Learned estimates of DFT results for possibly hypothetical materials

Crystal  Symmetry  Case  Theory  Remark  Result
CsCuSiTe₃  C222₁, orthorhombic  Al_Cu  ML-r²SCAN+rVV10 with HSE06 band edges  further charges may be stable  acceptor ionization energy (0/-1) 1.73 eV
Sr₁₁Sb₁₀  P4₂/m, tetragonal  -  ML-r²SCAN+rVV10  -  m_h* 0.97 m0
a-Ti₀.₈₇Ta₀.₁₁Ba₀.₀₂O₂.₀₄  -  -  ML-r²SCAN with HSE06's shift  a learned potential made the glass; this method failed a lab check  predicted optical gap E_opt from Tauc extrapolation 4.05 eV
Y23Th7AsSe2  Fm-3m  -  ML-DFT-r2SCAN  -  formation energy -0.28 eV per atom
zinc(0001) bonded to Al₂SiO₅(101) (andalusite type)  -  -  ML-r²SCAN+rVV10 with HSE06 band edges  -  electron injection barrier 2.52 eV
Th₂Pd₆Be  Fm3̄m, cubic  -  ML-DFT-r2SCAN  -  bare plasma frequency ω_pl 3.65 eV
Na₂MgZnP₂  P6̄m2, hexagonal  -  ML-r²SCAN, quasi-harmonic to first order  -  average linear CTE at 300 K (r2SCAN) 20.4 ×10⁻⁶ K⁻¹
Sr₆Cr₇O₁₆  I4̄3d, cubic  -  ML-DFT-r2SCAN  without LO-TO splitting  maximum zone-center phonon frequency (no LO-TO splitting) 752 cm⁻¹
Ac₈CuAu₃S₄  P6₃mc, hexagonal  (0001) slab  ML-r²SCAN+rVV10  -  surface formation energy 0.94 J/m²
Zr4Al2Ni4Mo5N14  I4/mmm  -  ML-DFT-r2SCAN  -  shear modulus 157 GPa
NaAg₄  I4/mmm, tetragonal  -  ML-DFT-r2SCAN  -  bulk resistivity at room temperature 4.46 μΩ·cm
amorphous silicon aluminum oxynitride (Al/(Si+Al) = 0.48, N/(N+O) = 0.1)  -  -  ML-DFT-HSE06  a learned potential made the glass  predicted gap with tail states 4.87 eV
crystalline TaZrC2 on amorphous Al2O3 with 4.5 O/nm² between them  -  -  ML-DFT-r2SCAN  a learned potential made the glass; this method failed a lab check  EWF 3.79 eV
Al₆Mg₂N  Fm3̄m, cubic  -  ML-DFT-PBEsol  -  K_0 80 GPa
amorphous C72Hf28 at 2.598 g/cm³  -  -  ML-DFT-r2SCAN  a learned potential made the glass  total dielectric constant (electronic + ionic) 17.2
BGaP2  I-42d  P on B's site, in the growth that favours it most  ML-r²SCAN with HSE06 band edges  further charges may be stable  E_form (E_F at midgap) 1.92 eV
NaLiGe₂O₅·2H₂O  C2/c, monoclinic  -  ML-DFT-r2SCAN  -  K_0 47.9 GPa
amorphous SiO₂/HfO₂ stack with an oxide layer whose cations are 50% lanthanum and 50% lutetium at a combined areal density of 3.6×10¹⁴ cm⁻²  -  -  ML-DFT-r2SCAN  a learned potential made the glass; this method failed a lab check; the HfO2 is largely crystalline  shift in threshold voltage -0.449 V
Ge5Te6  C2  -  ML-DFT-r2SCAN  -  m_h* 0.53 m0
Hf₂Sb₄Te₃Se₃S₄  I4mm, tetragonal  (101) slab  ML-r²SCAN+rVV10  -  surface formation energy 0.41 J/m²
LaRu₂Al₃  Cmcm, orthorhombic  -  ML-DFT-r2SCAN  -  predicted bandgap energy 0.00 eV
amorphous Nb0.7Dy0.3O2.2 on 4H-SiC  -  -  ML-r²SCAN with hybrid band edges  a learned potential made the glass; this method failed a lab check; 4f levels left out  conduction band offset (Nb₀.₇Dy₀.₃O₂.₂ relative to 4H-SiC) -0.25 eV
LaScTeO₆  P312, trigonal  -  ML-DFT-r2SCAN  -  K_0 135 GPa
I4/mmm Na2HgO2(001) on Pnma GeTe(100), fit 2  -  -  ML-r²SCAN+rVV10  this method failed a lab check  work of separation 0.30 J/m²